According to ML-r²SCAN+rVV10, a (10-2)-oriented surface of Ge3SeS2 [P2_1/m] (from the bulk band edges) has an ionization potential of 4.81 eV.

At the ML-HSE06 hybrid DFT level, a (011)-oriented surface of HBrO3 [P2_12_12_1] (from the bulk band edges) shows an ionization potential of 9.01 eV.

According to ML-HSE06 hybrid DFT, a (001)-oriented surface of C4H8Cl3GaO [P2_1/m] (from the bulk band edges) has an ionization potential of 8.16 eV.

At the ML-HSE06 hybrid DFT level, the (100) surface of NaLa3O5 [Pna21] (from the bulk band edges) shows an ionization potential of 4.98 eV.

According to ML-r2SCAN meta-GGA, a (010)-oriented surface of ZnPdScF7 [C222_1] (from the bulk band edges) has an ionization potential of 8.03 eV.

At the ML-r2SCAN meta-GGA level, a (010)-oriented surface of KCaMoReO8 [P2/c] (from the bulk band edges) shows an ionization potential of 7.11 eV.

According to ML-HSE06 hybrid DFT, the (001) surface of Mg2TeO5 [C2/m] (from the bulk band edges) has an ionization potential of 8.55 eV.

According to ML-HSE06 hybrid DFT, the (010) surface of CaLu2HfSe6 [Cmcm] (from the bulk band edges) has an ionization potential of 4.34 eV.

At the ML-HSE06 hybrid DFT level, a (010)-oriented surface of RbIF4 [P2_1/c] (from the bulk band edges) shows an ionization potential of 7.52 eV.

According to ML-HSE06 hybrid DFT, a (001)-oriented surface of Tl2AgVBr6 [P-1] (from the bulk band edges) has an ionization potential of 6.52 eV.

According to ML-HSE06 hybrid DFT, a (001)-oriented surface of HfMoO5 [P4/n] (from the bulk band edges) has an ionization potential of 9.47 eV.

At the ML-r2SCAN meta-GGA level, a (20-21)-oriented surface of LiCdScF6 [P-31c] (from the bulk band edges) shows an ionization potential of 9.59 eV.